Machine-learning estimates, not calculations

monoclinic HfO2 (P21/c), Al on Hf's site next to Na on Hf's site
functional: estimated HSE06
pair binding energy for Al_Hf′ + Na_Hf′′′ -> (Al_Hf–Na_Hf)′′′′ (positive = bound): -0.1 eV

AlN (P63mc), Cl migration by the vacancy mechanism, wurtzite, on N's site, paired with a vacancy of N, charge +3
functional: ML-HSE06
migration barrier: 4.72 eV

HfSiO4 (I41/amd), Ba on Hf's site next to Ba on Hf's site
functional: estimated HSE06
pair binding energy for Ba_Hf× + Ba_Hf• -> (Ba_Hf–Ba_Hf)• (positive = bound): 0.99 eV

B1 MgO, defect pair of the Ni interstitial and Br incorporated on the O sublattice
functional: surrogate HSE06
remark: shallow levels aren't counted
(1+/1−) charge transition level above the VBM: 6.21 eV